Surrogate-model predictions

ML-predicted HSE06 gives the Ti–Cu complex (Ti_Zr–Cu_i) in baddeleyite (zirconium oxide) a binding energy Eb (Fermi level at the host's own trapped hole's level, positive = bound) of 0.25 eV.

surrogate r2SCAN gives diffusion of interstitial Ni in indium(III) phosphide (net charge 0) a migration barrier of 0.7 eV.